Estimates, from a fitted model

# ML-estimated band gap [electronvolts]; ML-estimated bulk modulus [GPa]
Ba2MnCl1.767Br0.093Se2O2 (I4/mmm) 2.14 39
PPrTe 0.67 65
KYb0.94V0.06P4O12 3.59 46
Mg2.39Cd0.61P2 1.83 58
NaLa0.95Cs0.05S2 3.57 41
Ca3Cl0.92O0.0552Se0.0048Bi 0.88 39
Tb3CrSe5.76Te0.24 0.76 74
Hf0.67Sn0.33SiO4 5.74 180
Li6H6O5 6.74 13
AgPZn (F-43m) 0.87 80
Cu2Ge2MnS6 2.15 58
C2N4PtSZr2 2.28 71
KGaS2 (potassium thiogallate) 3.65 31
LuOF (lutetium oxyfluoride) 7.20 150
Cs2S4Zn3 3.98 31
Ge3OsP4 1.07 120
Al3CsO7Zn2 5.23 90
Zn0.25Be0.75PtTeO6 2.54 150
Pd3PtS4 0.92 120
CoGa2La4Se10 1.33 55
ordered Mg0.5Hg0.5S 2.49 54
PrBiSe2.9Pt0.1 0.56 52
O4TeTl2 (Pnma) 2.94 31
Cd4GeS6Co0.0049Fe0.0001 2.50 46